Surrogate-model predictions

Q: What does surrogate r2SCAN+rVV10 give for TiAl3(101) [I4/mmm] on top of ThNi2(10-10) [P6/mmm]?
A: The work of separation is 4.58 J/m².

Task: estimate the surrogate r2SCAN+rVV10 result for Cmcm ZrGe2(010) on Fd-3m YPt2(110).
Answer: work of separation 3.21 J/m²

Task: estimate the surrogate r2SCAN+rVV10 result for ScPt(111) [Pm-3m] on top of Ba2ZnAs2(110) [Ibam] (remark: this method failed a lab check: work of separation).
Answer: work of separation 1.18 J/m²

Q: What does surrogate r2SCAN+rVV10 give for SrMg2N2(0001) [P-3m1] on top of MgS(100) [Fm-3m]?
A: The work of separation is 0.6 J/m².

Q: What does surrogate r2SCAN+rVV10 give for MoO2(100) [P42/mnm] on top of SrCaGe(001) [Pnma] (remark: this method failed a lab check: work of separation)?
A: The work of separation is 1.6 J/m².

Q: What does surrogate r2SCAN+rVV10 give for Fm-3m TaC(100) on P212121 Ag2SiO3(001) (remark: this method failed a lab check: work of separation)?
A: The work of separation is 1.82 J/m².

Q: What does surrogate r2SCAN+rVV10 give for NbP(001) [I41md] on top of KErTe2(11-20) [R-3m] (remark: this method failed a lab check: work of separation)?
A: The work of separation is 1.64 J/m².

Q: What does surrogate r2SCAN+rVV10 give for V6C5(0001) [P3112] on top of TiRu(111) [Pm-3m]?
A: The work of separation is 5.13 J/m².

Q: What does surrogate r2SCAN+rVV10 give for VP(10-10) [P63/mmc] on top of Y6WO12(01-12) [R-3] (remark: this method failed a lab check: work of separation)?
A: The work of separation is 1.37 J/m².

Task: estimate the surrogate r2SCAN+rVV10 result for Fm-3m PbTe(100) on P-3m1 ZrS2(0001).
Answer: work of separation 0.37 J/m²

Q: What does surrogate r2SCAN+rVV10 give for Ta(110) on a KBr(001) substrate (remark: this method failed a lab check: a work of adhesion's change between two substrates)?
A: The work of separation is 0.48 J/m².

Task: estimate the surrogate r2SCAN+rVV10 result for Ac2O3(0001) [P-3m1] on top of HfZrO4(001) [P21] [ferroelectric hafnia (100)].
Answer: work of separation 1.96 J/m²

Q: What does surrogate r2SCAN+rVV10 give for Fd-3m C(110) on P3221 SiO2(10-11)?
A: The work of separation is 2.36 J/m².

Q: What does surrogate r2SCAN+rVV10 give for MoGe2(001) [Pnma] on top of InS(010) [Pnnm] (remark: this method failed a lab check: work of separation)?
A: The work of separation is 1.82 J/m².

Q: What does surrogate r2SCAN+rVV10 give for AgBr(110) [Fm-3m] on top of CuGaSe2(110) [I-42d]?
A: The work of separation is 0.74 J/m².

Q: What does surrogate r2SCAN+rVV10 give for Bi(0001) on a VN(110) substrate (remark: this method has passed no lab check, and failed one on pairs that react)?
A: The work of separation is 1.27 J/m².